ML-r2SCAN+rVV10 with HSE06 band edges gives the cubic TiN(100)/orthorhombic Ag₃PS₄(010) interface (remark: this method failed a lab check) a Schottky barrier height for electrons of 0.52 eV.
ML-r2SCAN gives Nb2BaSn2 (P23) a ΔHf of -0.21 eV per atom.
ML-r2SCAN+rVV10 gives Al₃YGe₃ (R3̄, no. 148) a predicted band gap of 0.00 eV.
ML-r2SCAN+rVV10 with HSE06 band edges gives Pb vacancy in Cs2BaPb2S4 (C2/m) (remark: further charges may be stable) an acceptor ionization energy (0/-) of 0.63 eV.
ML-r2SCAN with HSE06 band edges gives interstitial H in ZrF4 (P21/c) (remark: further charges may be stable) a transition level ε(+/0) measured from the VBM of 6.37 eV.
ML-r2SCAN+rVV10 predicts that Be₂Zn₂MgTe₅ (I4̄2d, no. 122) (remark: without LO-TO splitting) has a maximum zone-center phonon frequency (no LO-TO splitting) of 475 cm-1.
ML-r2SCAN gives Co₃₂B₈Se₃S₂₁ (P3̄1m, no. 162) a K0 of 90 GPa.
ML-r2SCAN predicts that MgCu2Si2 (I4/mmm) has a Drude plasma frequency calculated with r2SCAN of 6.43 eV.
ML-r2SCAN predicts that TiBe₄PbO₇ (101̄1) (P6₃mc, no. 186) has an ionization potential (IP) of 5.75 eV.
ML-r2SCAN+rVV10 predicts that W₂Mo₃ (112) (I4/mmm, no. 139) has a workfunction of 4.26 eV.
ML-r2SCAN+rVV10 predicts that a film of cubic TiTc(110) on trigonal La₂O₃(0001) (remark: this method failed a lab check) has a work of separation of 1.84 J/m².
ML-HSE06, on the structure from r2SCAN gives NbO₂F (P2/c, no. 13) an ion-clamped dielectric constant from the HSE06 hybrid functional of 3.86.
ML-r2SCAN+rVV10 gives amorphous Zr48Ta39Hf13 oxide (remark: a learned potential made the glass) a formation energy per atom (E_form) of -3.41 eV per atom.
ML-r2SCAN gives the V_Be⁰ defect in Be₃ThHf₂GeO₁₁ (P4/ncc, no. 130) (beryllium chemical potential at its upper limit) a formation enthalpy of 8.79 eV.
ML-HSE06 with spin–orbit coupling predicts that GaAs/In0.0625Al0.5625Ga0.375As0.875P0.125 on GaAs(001) (remark: this method failed a lab check) has a VBO (GaAs − In₀.₀₆₂₅Al₀.₅₆₂₅Ga₀.₃₇₅As₀.₈₇₅P₀.₁₂₅) of 0.36 eV.
ML-r2SCAN gives Ga₃ScCa₃ (Pnma, no. 62) (remark: without LO-TO splitting) a maximum zone-center phonon frequency (no LO-TO splitting) of 236 cm-1.